Rough figures, taken from calculations and perturbed at random.

The entry for crystalline Ti3HfC4/amorphous HfO2, with 4.5 interfacial O atoms per nm² (remark: a learned potential made the glass; doubtful) records the approximate r2SCAN with HSE06 band edges hole barrier as about 4.3 eV.
The activation energy of diffusion that approximate r2SCAN meta-GGA assigns to Co migration by the vacancy mechanism in W (Im-3m, bcc, on W's site, paired with a vacancy of W) is 5.31 eV.
For a system consisting of Cmce Ta3I7(110) on Immm Sr2PdO3(001), the approximate r2SCAN+rVV10 with HSE06 band edges conduction offset (film less substrate) is -0.80 eV.
Q: What is the approximate HSE06 hybrid DFT metastable transition level above valence band (+2/+1) for a F–Ge defect pair (F_{O}–Ge_{La}) in A-type lanthanum oxide? A: about 3.98 eV.
If approximate r2SCAN meta-GGA is used for diffusion of Zn-site Ni via Zn vacancies in wurtzite zinc oxide (No. 186, 2- charge state, unpaired electrons: 2), the resulting migration barrier (within the (0 0 1) plane) is 0.59 eV.
The predicted activation energy of diffusion for diffusion of Ni-site Sn via Ni vacancies in fcc nickel (No. 225), using approximate r2SCAN meta-GGA, is 2.38 eV.
We report the approximate r2SCAN+rVV10 with HSE06 band edges conduction offset (film less substrate) for the P-3m1 Mg3Sb2(0001)/C2/c VS4(11-1) heterojunction as about 0.45 eV.
The approximate HSE06 hybrid DFT value of the migration barrier (in all three dimensions) for migration of the Hf interstitial in tetragonal strontium titanate (No. 140, 4+ charge state) is about 2.75 eV.
Using approximate r2SCAN+rVV10 with HSE06 band edges, we find that the conduction offset (film less substrate) for the P-3m1 Pd3P2S8(0001)/Fd-3m C(111) heterojunction is about -2.3 eV.
Evaluating the hole barrier from the first layer into the second for ZnS0.625Te0.375/Hg0.125Zn0.875Se on GaAs(001) with approximate HSE06+SOC gives 0.13 eV.
Within approximate r2SCAN meta-GGA, the segregation energy per defect for a Σ5(310) boundary in Cu with S segregated to interstitial position 1 and to the small-volume substitutional position comes to -1.17 eV.
Going by approximate HSE06+SOC, the hole barrier from the first layer into the second for a Hg0.25Mg0.75Se0.8125Te0.1875/In0.0625Al0.6875Ga0.25Sb heterostructure grown on GaSb(110) should be about -1.46 eV.
The approximate r2SCAN meta-GGA prediction for the binding energy (positive if they attract) (C_O(+2) + C_Si(0) → C_O–C_Si(+2)) of a C–C defect pair (C_{O}–C_{Si}) in alpha-quartz silica (No. 154) is about 3.95 eV.
In approximate HSE06 hybrid DFT, the metastable transition level below conduction band (+4/+3) associated with an Al–C defect pair (Al_{Hf}–C_{O}) in monoclinic ordered Hf0.5Zr0.5O2 (No. 7, modeled as an ordered alloy) is 3.55 eV.
